Estimates, from a fitted model

For each compound: ML-estimated formation enthalpy [eV/atom]; ML-estimated atomic volume Ω [Å³]; ML-estimated coefficient of thermal conductivity [W/(m K)]; ML-estimated highest phonon frequency [cm^-1]; ML-estimated Debye temperature [K]
ErOBr (R-3m), -3.3, 20.2, 4.19, 512, 227
PdN₂O₆, -0.33, 12.62, 3.45, 1602, 245
TaReB₅ (tantalum rhenium boride), -0.46, 8.90, 29.9, 895, 605
SrV₂Cu₂O₈ (strontium vanadium copper oxide), -2.1, 12.98, 2.06, 940, 375
Na₄Ta₃F₁₉ (sodium tantalum fluoride), -3.3, 15.31, 1.49, 710, 203
Sc₂Si (scandium silicide), -0.80, 20.1, 6.1, 331, 484
Mn2NiWO6, -2.0, 11.03, 2.80, 781, 419
Mn₆Ag₄.₀₅N₁.₃₅ (manganese silver nitride), -0.06, 14.47, 15.2, 473, 303